Machine-learning estimates, not calculations

| crystal | theory | remark | work of separation [J/m²] |
|---|---|---|---|
| Fm-3m PrH2(110) on Pm-3m KMgF3(100) | ML-r2SCAN+rVV10 | this method failed a lab check: work of separation | 0.63 |
| Pm-3m Ti3AlC(110) on I4/mcm Co2B(110) | ML-r2SCAN+rVV10 | - | 5.01 |